Calculated results with some random noise added

approximate HSE06 gives Nb on W's site next to a vacancy of Se in 2H-WSe2 [P63/mmc] a pair binding energy (neutral defects, > 0 is attractive) of 0.39 eV.

approximate HSE06 gives the complex formed by a F dopant on an O site and a Si dopant on a Hf site in ferroelectric orthorhombic hafnium oxide (remark: some electrons of F_O–Si_Hf(-5) may be the host's own; F_O–Si_Hf(-5) may not be converged; the host may rearrange around F_O–Si_Hf(-5)) a pair binding energy (F$_\text{O}^{-}$ + Si$_\text{Hf}^{2-}$ + 2 e⁻ -> (F$_\text{O}$–Si$_\text{Hf}$)$^{5-}$, > 0 is attractive) of 1.79 eV.

approximate HSE06 predicts that the complex formed by a B dopant on a Ga site and an O dopant on a N site in GaN (gallium nitride) has a pair binding energy (neutral defects, > 0 is attractive) of 0.39 eV.

approximate HSE06 predicts that the complex formed by interstitial O and interstitial O in InGaZnO$_{4}$ (IGZO) [P2/m, no. 10] (ordered alloy structure) has a pair binding energy (O$_\text{i}^{+}$ + O$_\text{i}^{+}$ -> (O$_\text{i}$–O$_\text{i}$)$^{2+}$, > 0 is attractive) of -0.46 eV.